Ca3Ag4MoW2S12 [P1] / ML-r2SCAN meta-GGA (remark: without LO-TO splitting) / maximum zone-center phonon frequency (no LO-TO splitting): 448 cm^-1